Estimates for ideal, clean interfaces

surrogate r²SCAN+rVV10 gives the WSi2(110) (molybdenum disilicide type)/Zr(0001) interface (remark: this method has passed no lab check, and failed one on pairs that react) a work of separation of 4.17 J/m².
surrogate r²SCAN+rVV10 gives NbAs(101) (I4_1md) on Ho2O2Se(0001) (P-3m1) (remark: this method failed a lab check: work of separation) a work of separation of 1.34 J/m².
surrogate r²SCAN+rVV10 gives Pd2B(010) (Pnnm) on NaHF2(01-12) (R-3m) (remark: this method failed a lab check: work of separation) a work of separation of 0.41 J/m².
surrogate r²SCAN+rVV10 gives YScO3(001) (Pnma) on MgB7(010) (Imma) a work of separation of 1.8 J/m².
surrogate r²SCAN+rVV10 predicts that the LaAlO3(10−14) (rhombohedral perovskite type)/Ba(110) interface (remark: this method failed a lab check: a work of adhesion's change between two substrates) has a work of separation of 0.98 J/m².
surrogate r²SCAN+rVV10 gives Au(111) (Fm-3m) on SiO2(001) (P4_32_12) (remark: this method failed a lab check: work of separation) a work of separation of 1.28 J/m².
surrogate r²SCAN+rVV10 predicts that P63/mmc Dy(10-11) on R-3 YI3(0001) (remark: this method failed a lab check: work of separation) has a work of separation of 0.72 J/m².
surrogate r²SCAN+rVV10 gives Ni(100) (Fm-3m) on LiZnN(100) (F-43m) (remark: this method failed a lab check: work of separation) a work of separation of 1.86 J/m².
surrogate r²SCAN+rVV10 gives CaAl4O7(100) (C2/c) on Rb2PtC2(11-20) (P-3m1) a work of separation of 1.17 J/m².
surrogate r²SCAN+rVV10 predicts that the LaInO3(100) (orthorhombic perovskite type)/CoAl(110) interface (remark: this method failed a lab check: a work of adhesion's change between two substrates) has a work of separation of 2.08 J/m².
surrogate r²SCAN+rVV10 predicts that MoB2(10-11) (R-3m) on YSi(001) (Cmcm) has a work of separation of 2.65 J/m².
surrogate r²SCAN+rVV10 predicts that HfRu(110) (Pm-3m) on Sm2O2S(01-11) (P-3m1) (remark: this method failed a lab check: work of separation) has a work of separation of 2.09 J/m².
surrogate r²SCAN+rVV10 gives P63/mmc WB2(10-12) on Pnnm CuSe2(001) a work of separation of 2.51 J/m².
surrogate r²SCAN+rVV10 gives SrRuO3(100) (Pnma) on HoMg(110) (Pm-3m) a work of separation of 4.38 J/m².
surrogate r²SCAN+rVV10 predicts that CdCl2(0001) (R-3m) on CaWO4(112) (I4_1/a) has a work of separation of 0.25 J/m².
surrogate r²SCAN+rVV10 gives Pa(101) (I4/mmm) on AgI(110) (F-43m) (remark: this method failed a lab check: work of separation) a work of separation of 1.65 J/m².
surrogate r²SCAN+rVV10 gives P63/mmc Ti2GaN(10-10) on I4/mmm TiH2(112) a work of separation of 1.46 J/m².
surrogate r²SCAN+rVV10 gives PtSi(100) (Pnma) on Ba3P4(010) (Fdd2) (remark: this method failed a lab check: work of separation) a work of separation of 1.52 J/m².
surrogate r²SCAN+rVV10 gives Cu(110) (Fm-3m) on NaYS2(10-14) (R-3m) (remark: this method failed a lab check: work of separation) a work of separation of 1.08 J/m².
surrogate r²SCAN+rVV10 predicts that BaMoO3(110) (Pm-3m) on Ta5Ge3(110) (I4/mcm) has a work of separation of 2.63 J/m².
surrogate r²SCAN+rVV10 gives CoGe2(110) (Cmce) on SrSb2O6(11-20) (P-31m) (remark: this method failed a lab check: work of separation) a work of separation of 1.65 J/m².
surrogate r²SCAN+rVV10 predicts that Ta2Ni(110) (I4/mcm) on TbAs(100) (Fm-3m) has a work of separation of 2.91 J/m².
surrogate r²SCAN+rVV10 predicts that Nb(110) (Im-3m) on RuGa2(111) (Fddd) (remark: this method failed a lab check: work of separation) has a work of separation of 3.26 J/m².
surrogate r²SCAN+rVV10 predicts that Pm-3m ScPd3(100) on R-3m Ba2NF(10-14) (remark: this method failed a lab check: work of separation) has a work of separation of 1.92 J/m².